Estimates, from a fitted model

# ML-estimated smallest direct gap [eV]; ML-estimated energy gap [eV]; ML-estimated total thermal conductivity [W/(m K)]; ML-estimated mean atomic volume [Å³]; ML-estimated fusion temperature [K]
SiSbO = 2.14 1.54 6.3 22 1029
Hg0.92Mn0.08As2O6 = 2.98 2.92 5.8 11.3 1077
K2AgBi(SiCl2)2 = 2.29 1.85 0.67 28 740
CoSn3As3 (P2_1, #4) = 0.37 0.27 5.2 22 924
ErPb2N4 = 1.33 1.04 4.4 15.8 1153
SrZnCd3PCl7 = 4.18 3.16 0.58 25 839
Sb3P3Rh = 0.54 0.48 4.7 21 1080
Ca12Sn2Se3O5 = 1.93 1.54 1.7 22 1878